Estimates, from a fitted model

For each compound: ML-estimated elastic constant C33 [GPa]; ML-estimated bulk modulus [GPa]; ML-estimated atomic volume [Å³]; ML-estimated heat of formation [eV/atom]; ML-estimated Vickers hardness H_V [GPa]
Cr5Ge3 | 196, 118, 13.3, -0.12, 5.1
PtF2 | 153, 106, 13.6, -1.22, 2.7
Ni2Al2LaC | 203, 127, 15.3, -0.54, 7.3
Ni3Ge2 | 283, 166, 12.6, -0.32, 5.6
Bi0.4As0.6S | 48.0, 30.5, 24, -0.25, 0.9
TlInS0.05Se1.95 | 82, 25.3, 28, -0.57, 1.1
Hg10S3O19 | 94, 70, 14.5, -0.95, 2.0
Ni2YB2N | 294, 197, 10.7, -0.78, 13
Mn3.46Si0.54 | 198, 120, 12.2, -0.18, 7.7
NdLaO3 (R-3c, no. 167) | 211, 126, 16.0, -3.74, 6.0
Mg0.0158Zn0.0473Zr0.063Al0.874N | 333, 190, 10.9, -1.59, 17
WRh2 | 541, 304, 14.2, -0.24, 7.3
Si1.6Ga0.4 | 145, 84, 19.5, 0.02, 7.6
Y0.94Tm0.06 | 73, 41.5, 33, -0.08, 0.48
YAs3 | 129, 69, 22, -0.77, 4.5
RbTbCl4 (I4_1/a, no. 88) | 40.8, 21.0, 30, -2.52, 0.62